Estimates for ideal, clean interfaces

I41md NbP(001) on Fd-3m ScNi2(110) by estimated r2SCAN+rVV10 -> ideal work of separation (W_sep) 4.73 J m⁻²